1. monoclinic TaSn2Pb4SbO13 in C2, #5, temperature: 300: ML-r2SCAN isotropic average of the lattice thermal conductivity tensor at 300 K without isotopic disorder (phonon Boltzmann equation, r2SCAN meta-GGA) 0.98 W/(m K)
2. orthorhombic AlMgYSe4 in Imma, #74, zirconium substitutional on yttrium (Zr_Y): ML-HSE06 (remark: further charges may be stable) charge-state transition level (1+/0) referenced to the VBM 1.35 eV